Learned estimates of DFT results for real and hypothetical materials (not simulated directly)

| Compound | Space group | System | Theory | Remark | Result |
|---|---|---|---|---|---|
| N6ScTa3 | Cm | - | ML-r2SCAN | - | me* 0.7 m₀ |
| Sr2CaAl2P4 | C2/m | P vacancy | ML-r2SCAN+rVV10 with HSE06 band edges | further charges may be stable | (+/0) charge transition level above the VBM 1.1 eV |